Surrogate-model predictions

Formula  Method  Work of separation (WoS) [J/m^2]
Gd2BiO2(101) (I4/mmm) on a TiH2(112) (I4/mmm) substrate  ML-estimated r²SCAN+rVV10  1.41